Output of a DFT surrogate for possibly hypothetical materials:

Formula & Space group & Theory & Remark & Result \\
\hline
orthorhombic LiScGeS4 & Pnma & ML-r²SCAN+rVV10 & - & formation energy -1.33 eV per atom \\
ML zirconium trisulfide contacted by gallium(010) & - & ML-r²SCAN+rVV10 & - & unrelaxed work of separation 0.88 J/m² \\
Hf3Ti2SnO12 & C2/m & ML-r2SCAN & without LO-TO splitting & highest zone-center phonon 805 cm⁻¹ \\
RbNbO3 & Cc & ML-rev-vdW-DF2 & - & formation energy -2.63 eV per atom \\
MgPdNiAu & F-43m & ML-r2SCAN & - & bulk modulus 139 GPa \\
amorphous Al61Si26Y13 oxynitride with 21% N & - & ML-HSE06 & a learned potential made the glass & predicted gap with tail states 4.44 eV \\
(11-21) hexagonal HoNiAl surface & P-62m & ML-r2SCAN & - & adsorption energy of F by r2SCAN -2.65 eV \\
tetragonal Cu4CrS4 & I-42m & ML-r2SCAN & - & bulk modulus 83 GPa \\
hexagonal PdIn6Ge2 & P-62m & ML-r2SCAN & - & bulk modulus 60 GPa \\
monoclinic Ca2Si2As3P & C2 & ML-HSE06 + SOC & - & hole mass 0.38 m_e \\
glassy Si-La-O-N (cation ratio Si:La = 71:29, N/(N+O) = 0.2) & - & ML-r2SCAN & a learned potential made the glass & predicted gap with tail states 3.54 eV \\
amorphous Hf0.7Al0.3O1.85 deposited on InGaAs2 & - & ML-r²SCAN with hybrid band edges & a learned potential made the glass; this method failed a lab check & electron barrier 3.02 eV \\